Compound	Space group	Case	Theory	Result
HgSi<sub>4</sub>Te<sub>3</sub> (10-1)	P2/c	-	an ML model of the study of adsorption in HSE06+D4 (starting from r²SCAN+rVV10's structures)	HSE06-D4 adsorption energy of CO -0.5 eV
Zn<sub>3</sub>Pd<sub>4</sub>Si (101)	I4/mmm	-	an ML model of the study of adsorption in HSE06+D4 (starting from r²SCAN's structures)	ΔE<sub>ads</sub> of N (HSE06-D4) 0.8 eV
PtCuCo<sub>3</sub>Lu (0001)	P6/mmm	-	ML-DFT (r2SCAN)	r2SCAN-calculated sulfur adsorption energy ΔE_S -2.6 eV
Zn<sub>3</sub>Pt<sub>4</sub>Hf (001)	Pmma	-	an ML model of the study of adsorption in HSE06+D4 (starting from r²SCAN's structures)	HSE06-D4 adsorption energy of COOH -1.0 eV
SnNiCu (001)	Pnma	-	ML-DFT (r2SCAN)	r2SCAN-calculated oxygen adsorption energy ΔE_O 0.8 eV
RhAsS (100)	P2<sub>1</sub>3	-	an ML model of the study of adsorption in HSE06 (starting from r²SCAN's structures)	HSE06-calculated hydrogen adsorption energy ΔE_H -0.4 eV
RuNi<sub>6</sub>Fe<sub>2</sub>VMn<sub>2</sub> (01-12)	R-3m	-	ML-RPBE	RPBE adsorption energy of N -0.9 eV
Ga<sub>5</sub>Co<sub>2</sub>La (111)	P4/mmm	-	ML-RPBE	RPBE adsorption energy of O -0.7 eV
Sn<sub>2</sub>PtMg (100)	C2	-	an ML model of the study of adsorption in HSE06+D4 (starting from r²SCAN's structures)	ΔE<sub>ads</sub> of H (HSE06-D4) -0.1 eV
IrRuAlO<sub>6</sub> (11-21)	P-31c	-	ML-DFT (r2SCAN)	r2SCAN-calculated hydrogen adsorption energy ΔE_H -1.6 eV
AlZnGe	P-6m2	(11-23) surface	an ML model of the study of adsorption in HSE06 (starting from r²SCAN's structures)	OH adsorption energy (HSE06) -0.9 eV
magnesium indium telluride (100)	I-4	-	ML-RPBE	RPBE adsorption energy of H 0.7 eV
AlPdRuSc (111)	F-43m	-	ML-RPBE	N<sub>2</sub> adsorption energy (RPBE) -0.8 eV
Sn<sub>39</sub>TiC<sub>40</sub> (010)	Cm	-	ML-RPBE	RPBE adsorption energy of Cl -1.1 eV
AgSi<sub>3</sub>In<sub>2</sub> (103)	P4/mmm	-	an ML model of the study of adsorption in HSE06 (starting from r²SCAN's structures)	HSE06-calculated hydrogen adsorption energy ΔE_H -0.3 eV
Ni<sub>2</sub>Mn<sub>4</sub>P<sub>5</sub> (001)	P2/c	-	ML-DFT (r2SCAN)	r2SCAN-calculated hydrogen adsorption energy ΔE_H -0.3 eV